ML estimates for possibly hypothetical materials

With ML-r²SCAN+rVV10, we obtain for cubic SrPd2(111) on top of α-Po(100) (remark: this method failed a lab check) an interface separation energy of 1.8 J m⁻².
With ML-r²SCAN+rVV10, we obtain for the Au(001)/NiSi2(111) (fluorite structure) interface (remark: this method failed a lab check) a work of interfacial separation per unit area of 2.4 J m⁻².
Calculations on Ba2La11Sb3As12 [P-42m] with ML-r²SCAN+rVV10 yield a Drude plasma frequency of 2.2 eV.
Calculations on a-(La2O3)0.587(ZrO2)0.413 with ML-r²SCAN+rVV10 (remark: a learned potential made the glass) yield a gravimetric density of 6.1 g/cm3.
With ML-r²SCAN with HSE06 band edges, we obtain for Cl on O's site in YScO3 [Pnma] (remark: further charges may be stable) a donor level (+/0) above Ev of 5.5 eV.
Calculations on Zr6Tc3Ni13Y7 [R3m] with ML-DFT (r2SCAN) yield a K0 of 128 GPa.
With ML-r²SCAN+U, we obtain for NiB2S4O16 [C2/c] an electron effective mass of 37 m0.
Calculations on the (100) surface plane of CsBaBiMoO6 [Pna21] with ML-DFT (r2SCAN) yield an E_vac − E_VBM of 5.6 eV.